These calculated values have been blurred a little, so none is exact

At the approximate HSE06 level, the nearest-neighbour pair of a single Cd atom replacing Ga and a single N vacancy in wurtzite GaN (space group P63mc) shows a binding energy in the neutral charge state of 4.46 eV.
At the approximate HSE06 level, O on As's site next to a vacancy of Al in zinc-blende AlAs (remark: v_Al can rearrange into a lower defect) shows a binding energy for O_As(+1) + v_Al(-1) → O_As–v_Al(0) of 1.94 eV.